Rough figures, taken from calculations and perturbed at random.

Estimated E_m (3D) for Ta migration by the interstitial mechanism in In2O3 (Ia-3, bixbyite, charge +5) (remark: In r2SCAN a form with the displaced host atom further from the guest, or the host further rearranged, lies up to 1.2 eV below the lowest compact form) (approximate HSE06): about 1.9 eV.
The value we adopt for the approximate HSE06 E_m (3D) of Li migration by the interstitial mechanism in TiO2 (I41/amd, anatase, charge +1) is 0.37 eV.
For P migration by the interstitial mechanism in BeO (P63mc, wurtzite, charge +5) (remark: In r2SCAN another form that isn't compact lies up to 0.1 eV below the one that the barrier counts from), the migration energy for two-dimensional diffusion in the (0 0 1) plane expected from approximate HSE06 is 3.3 eV.
For Zr migration by the interstitial mechanism in SiGe (F-43m, ordered zinc-blende, charge 0, unpaired electrons: 2), the E_m (3D) expected from approximate r2SCAN is about 2.1 eV.
The migration energy for two-dimensional diffusion in the (0 0 1) plane for diffusion of Si-site O via Si vacancies in SiC (No. 186, 4H, neutral charge state, unpaired electrons: 2) (remark: In r2SCAN the search met a form with two or more host atoms on other elements' sites, 5.6 eV under the path's top; The r2SCAN search in 96 sites also met a path whose top is at only about 6.6 eV; If the spin changes on the way, to 0 unpaired electrons, the barrier in r2SCAN could be as low as 5.44 eV; If the spin changes on the way, to 0 unpaired electrons, the barrier in HSE06 could be as low as 5.82 eV, or lower if opposite spins part; In r2SCAN, in the smaller cell, this record's own spin lies at only 6.23 eV at the highest saddle of the path with 0 unpaired electrons), according to approximate r2SCAN, is 7.4 eV.
For diffusion of Ta-site Ti via Ta vacancies in TaC (No. 225, rock-salt) (remark: The lowest form has the vacancy as far from the guest as the definition allows, so they may repel, and be kept together only by the definition), we find the approximate r2SCAN E_m (3D) to be 5.2 eV.
Estimated E_m (3D) for diffusion of Co-site vanadium via Co vacancies in Co (No. 194, hcp) (approximate r2SCAN): about 1.07 eV.
Question: For interstitial Fe diffusion in HfSiO4 (No. 141, zircon-type, neutral charge state, unpaired electrons: 2), what is the migration barrier along [0 0 1] in approximate HSE06? Answer: about 0.77 eV.
The E_m (3D) for interstitial Zn diffusion in In2O3 (No. 206, bixbyite, 2+ charge state), according to approximate r2SCAN, is 0.6 eV.
If you need the migration barrier along [0 1 0] for diffusion of O-site S via O vacancies in Ga2O3 (No. 12, β-phase, 2+ charge state), approximate HSE06 gives about 2.24 eV.
Entry for interstitial S diffusion in BN (No. 194, hexagonal, 2- charge state): approximate HSE06 migration energy for two-dimensional diffusion in the (0 0 1) plane = 1.22 eV.
The predicted migration energy for two-dimensional diffusion in the (0 0 1) plane for interstitial Ni diffusion in BN (No. 194, hexagonal, neutral charge state), using approximate r2SCAN, is about 0.58 eV.
The approximate HSE06 number for the migration energy for two-dimensional diffusion in the (0 0 1) plane of interstitial vanadium diffusion in BeO (No. 186, wurtzite, 2+ charge state, unpaired electrons: 3) is about 1.4 eV.
Here the migration energy for two-dimensional diffusion in the (0 0 1) plane for interstitial Cl diffusion in MoS2 (No. 194, bulk 2H, 1+ charge state) is given by approximate r2SCAN as about 0.1 eV.
Q: What is the approximate r2SCAN E_m (3D) for interstitial N diffusion in GaAs (1- charge state)? A: 2.1 eV.
Q: What is the approximate r2SCAN migration energy for two-dimensional diffusion in the (0 0 1) plane for interstitial P diffusion in WSe2 (No. 194, bulk 2H, 1+ charge state) (remark: r2SCAN's barrier changed by +0.12 eV from the smaller supercell to the larger, so it may not be converged in the cell's size; At the lowest form or the saddle a carrier is only weakly bound, and spreads over much of the supercell)? A: about 1.7 eV.
In the case of interstitial Ga diffusion in Al2O3 (No. 12, θ-phase, 3+ charge state), the migration barrier along [0 1 0] from approximate r2SCAN is about 1.0 eV.
